Compound	Space group	Functional	Reflectivity for light of wavelength 633 nm [%]
Mo2Nb3V	Cmmm, no. 65	ML-r2SCAN	59.5